rhombohedral Ba3HfO5 (R-3m) by ML-HSE06, on the structure from r²SCAN -> ε_∞ (HSE06) 3.8
tetragonal Ba3YSc6Zn13Pt (P4/mmm) by ML-r2SCAN -> estimated E_gap 0.0 eV